# Properties predicted by machine learning for materials that may not exist

We ran ML-DFT-r2SCAN on Na2PO2N (space group Cmc21) and found that its ωLO,max is 1270 cm-1.
We ran ML-DFT-r2SCAN on Sr4Ga6O12Se (space group I-43m) and found that its ωLO,max is 794 cm-1.
When TeO5 (space group C2) is calculated with ML-r2SCAN+rVV10 and r2SCAN, the ωLO,max is 1056 cm-1.
We ran ML-r2SCAN+rVV10 and r2SCAN on BeClSe (space group P3m1) and found that its ωLO,max is 689 cm-1.
When Ca8La2Sc12Ge4O37 (space group P-1) is calculated with ML-DFT-r2SCAN, the ωLO,max is 759 cm-1.
When K2SnS2 (space group P21/c) is calculated with ML-r2SCAN and r2SCAN+rVV10, the ωLO,max is 332 cm-1.
When LiLu2AgMg8S12 (space group P1) is calculated with ML-r2SCAN and r2SCAN+rVV10, the ωLO,max is 415 cm-1.
We ran ML-DFT-r2SCAN on BiMg2TaO6 (space group R3) and found that its ωLO,max is 762 cm-1.
When BaMg2Cu6Si3Se9S3 (space group C2/c) is calculated with ML-DFT-r2SCAN, the ωLO,max is 524 cm-1.
We ran ML-DFT-r2SCAN on HoLu2O3F3 (space group F-43m) and found that its ωLO,max is 613 cm-1.
We ran ML-r2SCAN+U and HSE06 on Cr2TeO6 (space group P-31m) and found that its ωLO,max is 770 cm-1.
We ran ML-r2SCAN+rVV10 and r2SCAN on ordered Rb0.5Na1.5S (space group P-3m1) and found that its ωLO,max is 292 cm-1.
When K6GaBO6 (space group C2221) is calculated with ML-DFT-r2SCAN, the ωLO,max is 1167 cm-1.
We ran ML-r2SCAN+rVV10 and HSE06 on Co10H8CaN6O4S2 (space group P-1) and found that its ωLO,max is 3424 cm-1.
When Ti2VO(P2O7) (space group P21/c) is calculated with ML-r2SCAN+U and HSE06, the ωLO,max is 1180 cm-1.
When GeAs2Se5 (space group P21/c) is calculated with ML-r2SCAN and r2SCAN+rVV10, the ωLO,max is 315 cm-1.
We ran ML-r2SCAN+rVV10 and r2SCAN on TeAsSe (space group Pnma) and found that its ωLO,max is 247 cm-1.
We ran ML-r2SCAN and HSE06 on BaZnV2O7 (barium zinc pyrovanadate) (space group P21/m) and found that its ωLO,max is 1010 cm-1.
We ran ML-r2SCAN+rVV10 and r2SCAN on SnCl (space group P42/ncm) and found that its ωLO,max is 236 cm-1.
We ran ML-DFT-r2SCAN on SrLu2O4 (strontium lutetium oxide) (space group Fd-3m) and found that its ωLO,max is 561 cm-1.
When Ta3VGe8Mo2O7 (space group Imm2) is calculated with ML-r2SCAN+U and HSE06, the ωLO,max is 691 cm-1.
When Ba5OS4 (space group I4) is calculated with ML-r2SCAN+rVV10 and r2SCAN, the ωLO,max is 307 cm-1.
When Co(NF4)2 (space group I212121) is calculated with ML-r2SCAN+U+rVV10 and HSE06, the ωLO,max is 1859 cm-1.
When GaSi3C3N (space group Pm) is calculated with ML-DFT-r2SCAN, the ωLO,max is 979 cm-1.
When Si5Te6Se3S (space group P21/c) is calculated with ML-r2SCAN+rVV10 and r2SCAN, the ωLO,max is 516 cm-1.
We ran ML-r2SCAN and HSE06 on RbSi2S3 (space group Cmcm) and found that its ωLO,max is 577 cm-1.
When MgMn12CoO2F26 (space group P21) is calculated with ML-r2SCAN+U and HSE06, the ωLO,max is 590 cm-1.
When SeAsGa (space group P3m1) is calculated with ML-r2SCAN and r2SCAN+rVV10, the ωLO,max is 297 cm-1.
When MgBe2CdTe4 (space group I-42m) is calculated with ML-r2SCAN+rVV10 and r2SCAN, the ωLO,max is 449 cm-1.
We ran ML-DFT-r2SCAN on Y2SeTiO7 (space group P-1) and found that its ωLO,max is 860 cm-1.
When ZnB4O7 (zinc tetraborate) (space group Cmcm) is calculated with ML-DFT-r2SCAN, the ωLO,max is 1354 cm-1.
We ran ML-DFT-r2SCAN on SrCa5O6 (space group C2/m) and found that its ωLO,max is 552 cm-1.